Machine-learning estimates, not calculations

YAg (100) (Pm-3m) on a ThSe2 (101) (Pnma) substrate; estimated r2SCAN+rVV10 (remark: this method failed a lab check: work of separation); work of separation 1.7 J/m²
HfW2 (100) (Fd-3m) on a Ba2PbO4 (001) (I4/mmm) substrate; estimated r2SCAN+rVV10 (remark: this method failed a lab check: work of separation); work of separation 2.2 J/m²
Ru (0001) (P63/mmc) on an Ir3Si (101) (I4/mcm) substrate; estimated r2SCAN+rVV10; work of separation 5.5 J/m²
HfO2 (101) (tetragonal zirconia structure)/Ru (0001) interface; estimated r2SCAN+rVV10 (remark: this method failed a lab check: a work of adhesion's change between two substrates); work of separation 1.7 J/m²
Ti2O3 (0001) (R-3c) on a HfO2 (001) (P42/nmc) substrate; estimated r2SCAN+rVV10 (remark: this method failed a lab check: work of separation); work of separation 1.8 J/m²
TiCoSb (110) (F-43m) on an InGaO3 (11-20) (P63/mmc) substrate; estimated r2SCAN+rVV10; work of separation 2.3 J/m²
Au (110) (Fm-3m) on a PdGa (100) (P213) substrate; estimated r2SCAN+rVV10; work of separation 2.4 J/m²
AuBr (001) (P42/ncm) on an AlNbO4 (001) (C2/m) substrate; estimated r2SCAN+rVV10; work of separation 0.2 J/m²
NiGe (011) (Pnma) on a PtF4 (110) (Fdd2) substrate; estimated r2SCAN+rVV10 (remark: this method failed a lab check: work of separation); work of separation 2 J/m²
P63/mmc Tc(0001) on R-3m KLaTe2(01-12); estimated r2SCAN+rVV10 (remark: this method failed a lab check: work of separation); work of separation 1.6 J/m²
CuS (0001) (P63/mmc) on a Li2Se (111) (Fm-3m) substrate; estimated r2SCAN+rVV10 (remark: this method failed a lab check: work of separation); work of separation 0.7 J/m²
BaNiF6 (11-20) (R-3m) on a SnSe (100) (Pnma) substrate; estimated r2SCAN+rVV10; work of separation 0.8 J/m²
Mo2C (010) (Pbcn) on an InN (10-10) (P63mc) substrate; estimated r2SCAN+rVV10 (remark: this method failed a lab check: work of separation); work of separation 3 J/m²
K (110) (Im-3m) on a Nb2Se (100) (C2/m) substrate; estimated r2SCAN+rVV10; work of separation 0.7 J/m²
TaIr3 (110) (Pm-3m) on a HfSi (001) (Pnma) substrate; estimated r2SCAN+rVV10; work of separation 4.5 J/m²
C2/m Hf2Te(001) on P4/nmm HfSiS(001); estimated r2SCAN+rVV10; work of separation 0.9 J/m²
Pnma PtSi(100) on P63mc CdSe(10-10); estimated r2SCAN+rVV10 (remark: this method failed a lab check: work of separation); work of separation 1 J/m²
Fm-3m Th(111) on P63/mmc Ti3AlC2(0001); estimated r2SCAN+rVV10; work of separation 3 J/m²
Ba3Nb2O8 (0001) (R-3m) on an InAs (110) (F-43m) substrate; estimated r2SCAN+rVV10; work of separation 0.3 J/m²
YB2 (10-11) (P6/mmm) on a HfH2 (101) (I4/mmm) substrate; estimated r2SCAN+rVV10; work of separation 2.3 J/m²
Ta5Ge3 (110) (I4/mcm) on a KAgO (110) (I4/mmm) substrate; estimated r2SCAN+rVV10 (remark: this method failed a lab check: work of separation); work of separation 2.6 J/m²
V3B2 (100) (P4/mbm) on a SrTa2O6 (100) (Pnma) substrate; estimated r2SCAN+rVV10 (remark: this method failed a lab check: work of separation); work of separation 2.1 J/m²
MoC (10-10) (P-6m2) on a RbBr (110) (Fm-3m) substrate; estimated r2SCAN+rVV10 (remark: this method failed a lab check: work of separation); work of separation 0.4 J/m²
Fm-3m K2O(111) on F-43m AlSb(111)B; estimated r2SCAN+rVV10; work of separation 1.3 J/m²
MgTe (10-10) (P63mc) on a ZnF2 (110) (P42/mnm) substrate; estimated r2SCAN+rVV10; work of separation 0.9 J/m²
Fm-3m Co(110) on F-43m NiMnSb(100); estimated r2SCAN+rVV10; work of separation 3.9 J/m²
Ni3Si (110) (Pm-3m) on a BaPd (010) (Cmcm) substrate; estimated r2SCAN+rVV10; work of separation 2.1 J/m²
YGe (010) (Cmcm) on an AuSn4 (001) (Ccce) substrate; estimated r2SCAN+rVV10; work of separation 1.5 J/m²
Dy (10-10) (P63/mmc) on a TbAs (100) (Fm-3m) substrate; estimated r2SCAN+rVV10; work of separation 1.8 J/m²
P42/mnm Ti2N(110) on Cmcm La3TaO7(110); estimated r2SCAN+rVV10 (remark: this method failed a lab check: work of separation); work of separation 2.5 J/m²
Fm-3m Co2MnSi(110) on Pm-3m ErMg(110); estimated r2SCAN+rVV10; work of separation 3.2 J/m²
TaTe2 (20-1) (C2/m) on a GeO2 (01-11) (P3121) substrate; estimated r2SCAN+rVV10 (remark: this method failed a lab check: work of separation); work of separation 0.7 J/m²